Estimated by a model fitted to DFT

Compound	Symmetry	System	Method	Migration barrier [eV]
zinc blende BAs	-	Br_i diffusion, +1 charge state	ML-predicted r2SCAN meta-GGA	1.77
tetragonal ZrO2	-	Mo_i diffusion, +3 charge state	surrogate HSE06 hybrid DFT	2.32
4H-SiC	-	Vac_Si-mediated Ru_Si diffusion, -2 charge state	estimated r2SCAN meta-GGA	3.69
TiO2	I41/amd	Lu migration by the vacancy mechanism, anatase, on Ti's site, paired with a vacancy of Ti, charge -5	ML-r2SCAN meta-GGA	2.39
AlN	P63mc	Ge migration by the interstitial mechanism, wurtzite, charge -2	surrogate HSE06 hybrid DFT	1.77
rhombohedral YOF	-	Ti_i diffusion, +2 charge state	ML-r2SCAN meta-GGA	1.59
fluorite-type CaF2	-	Sb_i diffusion, +1 charge state	ML-HSE06 hybrid DFT	1.09
zinc blende ZnS	-	Vac_Zn-mediated La_Zn diffusion, -1 charge state	estimated HSE06 hybrid DFT	1.94
GaP	-	Br_i diffusion, -1 charge state	ML-r2SCAN meta-GGA	0.92